Estimates, from a fitted model

Columns: ML-estimated energy gap [electron volts]; ML-estimated melting point [K]
Gd3TeBr3O6 3.51 1625
Ga0.26Cu0.5Se3.74 1.29 612
Sm0.8Nd1.2ClCN3 3.10 1648
Cd2ZnSe3 1.96 1447
K3La3In4GeS10 2.40 1168
TlCuCl2Br 1.85 635
Zn3S0.2O6Se0.8 4.07 1272
GaAs0.27P0.73 2.12 1555
Sn0.98Si0.02Se2 1.18 889
Ba2YAg5O6 2.16 1437
Na2MnGe2S6 2.44 947
K2AgHf0.08Sn0.92Se4 1.76 915
Ca(InSe2)2 2.16 1217
ZnCu2SnSe2S2 1.28 1171
RbHo2CuO4 [#63] 3.16 1780
Sn0.98Sb0.02O2 3.87 2106
WS1.2Se0.8 1.89 1611
Rb3MgSiAs3 1.44 1099
Cs2Te4Au3Cl27 2.15 440
Mn1.2Ga0.8O3 1.90 1767
LiLaGeS4 3.18 1304
CsLu(SeO3)2 [#186] 4.96 1183
Al0.8Ga0.2N 5.32 2465
Na2LaO3 4.38 1626
K2Na0.94Li0.06FeF6 [#225] 3.95 1065
LuOF (lutetium oxyfluoride) 7.20 2412
CsIn5O8 2.98 1930
BaYAgS3 [#63] 2.64 1582
Ba2CoK2(SeO)2 1.84 1334
WS1.83Se0.17 1.99 1629
Lu2Tl4CuTeO9 1.98 1276
Li2ZnSn0.85Pt0.15Se4 1.66 1085